Predictions of a model fitted to DFT for real and hypothetical materials (not calculations).

ML-DFT-r2SCAN gives RbMgGaTe3 (Cm, No. 8) an ε∞ (r2SCAN) of 5.7.
ML-DFT-r2SCAN predicts that La3SbO7 (Cmcm, No. 63) has an ε∞ (r2SCAN) of 4.2.
ML-HSE06+D3 gives As2Te2S (R-3m, No. 166) an electronic dielectric constant of 28.
ML-DFT-r2SCAN predicts that CdGa2GeN4 (C2, No. 5) has an electronic dielectric constant of 6.0.
ML-r2SCANh gives CsNa(NO3)2 (C2/m, No. 12) an electronic dielectric constant of 2.1.
ML-r2SCAN and r2SCAN+rVV10 gives YSCl (Cmcm, No. 63) an electronic dielectric constant of 4.1.
ML-r2SCAN and r2SCAN+rVV10 gives ZnBeTe2 (P21) an electronic dielectric constant of 7.6.
ML-r2SCANh gives PbBe4HfO7 (P63mc, No. 186) an electronic dielectric constant of 4.1.
ML-DFT-HSE06 predicts that TlDyO2 (R-3m, No. 166) has an electronic dielectric constant of 5.6.
ML-DFT-HSE06 predicts that BeF2 (P3121) has an electronic dielectric constant of 1.9.
ML-r2SCAN and r2SCAN+rVV10 predicts that MgSi4HgSe5S5 (P-1, No. 2) has an electronic dielectric constant of 5.0.
ML-DFT-r2SCAN predicts that Pb5Bi4Sn2Te11Se2 (P-1, No. 2) has an electronic dielectric constant of 24.
ML-r2SCAN+U and HSE06 gives Al2TiO5 (aluminum titanate) (P21, No. 4) an electronic dielectric constant of 3.7.
ML-DFT-HSE06 gives Ge2Ho2As4O13 (Pba2, No. 32) an electronic dielectric constant of 3.2.
ML-DFT-HSE06 gives MgAlBiO4 (Imma, No. 74) an electronic dielectric constant of 4.2.
ML-DFT-HSE06 gives LaOI (lanthanum oxyiodide) (P4/nmm, No. 129) an electronic dielectric constant of 4.4.
ML-DFT-HSE06 predicts that TaVO5 (P4/n, No. 85) has an electronic dielectric constant of 4.5.
ML-DFT-r2SCAN gives CaAcLaZrO6 (P1, No. 1) an electronic dielectric constant of 4.3.
ML-DFT-HSE06 predicts that SrZr2ZnTe2O12 (C2/c, No. 15) has an electronic dielectric constant of 3.5.
ML-DFT-r2SCAN gives Ba2ScTaO6 (P-3m1, No. 164) an ε∞ (r2SCAN) of 4.5.
ML-DFT-HSE06 gives Sr4GeAs4 (P42/nmc, No. 137) an electronic dielectric constant of 8.
ML-DFT-HSE06 gives KNa2VO4 (I-42m, No. 121) an electronic dielectric constant of 2.6.
ML-DFT-r2SCAN predicts that KNb3O8 (potassium triniobate) (C2/c, No. 15) has an electronic dielectric constant of 4.4.
ML-DFT-r2SCAN gives BaZnO2 (P3121) an ε∞ (r2SCAN) of 3.9.